## tetragonal LaSnTa [P4/nmm, No. 129]
ML-r2SCAN meta-GGA results
stiffness coefficient c44: 40.7 GPa

## monoclinic AlCaGeN₃ [P2₁, No. 4], at 300 K
ML-r2SCAN meta-GGA results
median group velocity of heat-carrying phonons: 4.53 km s⁻¹

## InGa2Br7 [Pna21]
ML-r²SCAN+rVV10 results
stiffness coefficient c13: 8 GPa

## trigonal Al₈Si₄TiY₃ [P3̄, No. 147]
ML-r2SCAN meta-GGA results
Debye characteristic temperature: 501 K

## orthorhombic Ni₆SrZn₆ [Immm, No. 71]
ML-r2SCAN meta-GGA results
imaginary dielectric function ε2(633 nm): 16.7

## orthorhombic Cl₅CsPbRb₂ [Immm, No. 71]
ML-r²SCAN+rVV10 shifted to the HSE06 gap results
limiting efficiency of a 0.5-micrometre-thick solar cell based on the direct absorption spectrum: 0.2 %

## monoclinic Ag₂Au₈Ga [C2/m, No. 12]
ML-r2SCAN meta-GGA results
imaginary dielectric function ε2 (interband only) at 3 eV: 7.19

## monoclinic Au₂Ga₄Mg₂Sr₇ [C2/c, No. 15]
ML-r2SCAN meta-GGA results
imaginary dielectric function ε2 (interband only) at 1.5 eV: 20.3

## triclinic BrGe₃Se₄Y [P1, No. 1]
ML-r2SCAN meta-GGA results
absolute hydrostatic piezoelectric constant dh: 11.29 pC/N

## monoclinic Cl₂F₄OsTl₂ [C2/m, No. 12]
ML-r2SCAN meta-GGA results
energy difference from the first conduction band to the next with the same spin: 0.01 eV

## Na3IBr2 [Immm]
ML-r²SCAN + spin-orbit coupling results
spin-orbit-induced spin splitting in the valence band: 0.00 meV

## trigonal CaLaPt₄Sn₂ [P3̄m1, No. 164]
ML-r2SCAN meta-GGA results
reflectance at the dip: 35.3 %

## Y3AuSnSe7 [P63]
ML-r²SCAN + spin-orbit coupling results
r2SCAN band gap with spin-orbit coupling: 1.33 eV

## hexagonal IrSn₆Zn₂ [P6̄2m, No. 189]
ML-r2SCAN meta-GGA results
charge-current spin polarization Pj: 11 %

## a-As₁₃Ge₁₈Si₃₁Te₃₈
ML-r²SCAN+rVV10 results
remark: a learned potential made the glass
mean number of nearest neighbours: 3.1

## Ca3CoZn2 [I4mm]
ML-r2SCAN meta-GGA results
reflectance at a wavelength of 550 nm: 58.3 %